Estimates from a network trained on simulations for known or invented materials

ML-r²SCAN+rVV10 predicts that AgTeF₅ (311) (C2/c) has a valence band maximum below the vacuum level of 6.8 eV.
ML-PBEsol predicts that RuBi₃Nb₄O₁₆ (111) (P4̄2m) has a workfunction of 5.0 eV.